Estimated by a model fitted to DFT

monoclinic hafnium oxide, Lu_Hf–Feᵢ pair by surrogate HSE06 -> binding energy Eb ((Lu_Hf-Feᵢ)⁺³ formed from Lu_Hf⁻¹ + Feᵢ⁺⁴, isolated defects minus complex) 1.22 eV
monoclinic zirconia, migration of the As_O–V_O pair, 1+ charge state by surrogate r²SCAN -> migration barrier 2.52 eV